{"formula": "amorphous As78La22 oxynitride with 10% N", "xc": "ML-DFT (r2SCAN)", "remark": "a learned potential made the glass", "predicted bandgap with tail states [eV]": 3.02}
{"formula": "cobalt aluminum iridium oxide (CoAl2IrO6)", "sg": "C2/c", "xc": "ML-r2SCAN+U", "remark": "without LO-TO splitting", "ω_max(Γ) [cm-1]": 832}
{"formula": "Im-3m W(110) on Pbam Ca2SnO4(111)", "xc": "ML-r2SCAN+rVV10", "remark": "this method failed a lab check", "interfacial work of separation [J/m²]": 2.00}
{"formula": "monolayer PtSe2 on Tl(10-10)", "xc": "ML-r2SCAN+rVV10 with HSE06 band edges", "remark": "this method failed a lab check", "Schottky barrier Φn [eV]": 0.62}
{"formula": "Ti-terminated CaTiO3(010)–Sc(0001) interface", "xc": "ML-r2SCAN+rVV10", "remark": "this method failed a lab check", "interfacial work of separation [J/m²]": 3.04}
{"formula": "stack of two CoBr3 monolayers", "xc": "ML-r2SCAN+rVV10", "remark": "this method failed a lab check", "work of adhesion [J/m²]": 0.224}
{"formula": "intermetallic TmLuOs", "sg": "Pnma", "xc": "ML-DFT (r2SCAN)", "K0 [GPa]": 98}
{"formula": "In0.3125Al0.6875As0.1875Sb0.8125/In0.8125Al0.1875As0.75Sb0.25 heterostructure on InAs(110)", "xc": "ML-HSE06 with spin–orbit coupling", "remark": "this method failed a lab check", "VBO (In0.3125Al0.6875As0.1875Sb0.8125 relative to In0.8125Al0.1875As0.75Sb0.25) [eV]": 0.19}
{"formula": "intermetallic CaAu2Ga", "sg": "Pnma", "case": "neutral Ga-site vacancy (V_Ga), gallium-rich environment", "xc": "ML-DFT (r2SCAN)", "ΔEf [eV]": 1.25}
{"formula": "CsLa2LuP2Se11", "sg": "P-1", "xc": "ML-r2SCAN+rVV10", "shear modulus [GPa]": 10.8}
{"formula": "PbF2(110)–Ir(001) interface", "xc": "ML-r2SCAN+rVV10 with HSE06 band edges", "Schottky barrier Φn [eV]": 2.92}
{"formula": "Mn3Os2Pt3", "sg": "Cmmm", "xc": "ML-DFT (r2SCAN)", "plasma energy ħω_p [eV]": 3.42}
{"formula": "hexagonal Co(10-10)/cubic BaO(100) Schottky contact", "xc": "ML-r2SCAN+rVV10 with HSE06 band edges", "remark": "this method failed a lab check", "Schottky barrier Φn [eV]": 0.73}
{"formula": "francium magnesium fluoride (Fr2MgF4)", "sg": "Immm", "case": "(001) surface plane, from the bulk band edges", "xc": "ML-hybrid DFT (HSE06)", "ionization energy [eV]": 6.73}
{"formula": "SrHfO3/Sr0.5Pb0.5Zr0.25Hf0.75O3 heterostructure on Ba0.5Pb0.5Zr0.5Sn0.5O3(001)", "xc": "an ML model of a dielectric-dependent hybrid with spin–orbit coupling", "remark": "this method failed a lab check", "CBO (Sr0.5Pb0.5Zr0.25Hf0.75O3 relative to SrHfO3) [eV]": -0.84}
{"formula": "a-In20Ge35Te18Se27 (at.%)", "xc": "ML-r2SCAN+rVV10", "remark": "a learned potential made the glass", "formation energy [eV atom⁻¹]": -0.17}